Surrogate-model predictions

Calculations on diffusing Ti interstitials [+1] in tetragonal ZrO2 with ML-predicted r2SCAN yield a migration energy of 2.23 eV.
Calculations on substitutional Si on the Hf sublattice beside Sc substituting for Hf in polar orthorhombic HfO2 [Pca21] with ML-predicted HSE06 yield a E_B (neutral) of 0.62 eV.
Calculations on a defect pair of a vanadium atom occupying a Si lattice site and a Pd atom occupying a C lattice site in 4H-carborundum [P6_3mc] with ML-predicted DFT-HSE06 yield a binding energy (neutral pair from neutral constituents, positive = bound) of 1.52 eV.
With estimated HSE06, we obtain for a complex of Sn occupying one Al site and substitutional Sn on the Al site at nearest-neighbour separation in alpha-Al2O3 [R-3c] (remark: shallow levels aren't counted) an energy of the +2/0 transition above the valence band top of 5.11 eV.
Calculations on substitutional Ag neighboring vanadium at an interstitial site in c-Si with ML-estimated HSE yield a binding energy (positive if they attract) (Fermi level at mid-gap) of 1.63 eV.
With ML-estimated HSE06, we obtain for the first-neighbour pair formed by C occupying one N site and one Ca atom in place of a host Ga atom in wurtzite GaN a complex binding energy, C_N(-1) + Ca_Ga(-1) → C_N–Ca_Ga(-2) of -1.16 eV.